Rough figures, taken from calculations and perturbed at random.

For the binding energy (positive if they attract) (between neutral defects) for P(Ge)-V(Si) in zincblende SiGe (alloy in an ordered configuration), the approximate HSE value is 1.72 eV.
In the case of the scandium–vacancy pair moving on the germanium sublattice in rutile germanium oxide (P4_2/mnm, q = -5) (remark: The guest and the vacancy have formal charges of one sign, so they may repel, and be kept together only by the definition), the migration barrier (along [0 0 1]) from approximate HSE is 2.5 eV.
In the case of the gallium–vacancy pair moving on the copper sublattice in copper, the activation energy of diffusion from approximate r²SCAN is 1.78 eV.
Entry for monolayer MoSi2N4 on Ag(100) (remark: this method failed a lab check: a barrier's change between two contacts, against spectra): approximate r2SCAN+rVV10 with HSE06 band edges electron barrier = about -0.11 eV.
We report the approximate r²SCAN migration barrier (in all three dimensions) for Zr migration by the interstitial mechanism in Sc2O3 (Ia-3, bixbyite, charge +4) as 2.5 eV.
For an amorphous Ti0.50Si0.50 contact on Si (wide sample 3) with Se in place of the Si atom at site 6 in the film (adjacent to 7 Ti and 2 Si), the shift of the electron barrier expected from approximate r2SCAN (VASP, relaxed) is 0.05 eV.
We consider GaSb/Al0.625Ga0.375Sb on GaSb(001), for which the approximate HSE06+SOC electron barrier from the first layer into the second is about 0.42 eV.
Our approximate HSE estimate of the binding energy (positive if they attract) (between neutral defects) for V(O)-V(Ti) in anatase (titania) (remark: the host may rearrange around v_O–v_Ti(0); the host may rearrange around v_Ti(0)) is 4.4 eV.
The approximate r2SCAN+rVV10 with HSE06 band edges result for the electron barrier from the lower sheet into the upper of WSSe/WSe2 bilayer is about 0.60 eV.
